SmAlO3 in Pmn21, neutral O vacancy, O-rich | ML-DFT-r2SCAN | energy of formation 6.9 eV
YCoAl<sub>2</sub> in Cmcm, neutral Co vacancy, Co-rich growth conditions | ML-DFT-r2SCAN | energy of formation 1.2 eV
Sr3Co9B36N in R3m, neutral Sr vacancy, Sr-rich | ML-DFT-r2SCAN | energy of formation 3.5 eV
RbBiSe4 in P212121, neutral Bi vacancy, Bi-rich | ML-DFT-r2SCAN | energy of formation 2.3 eV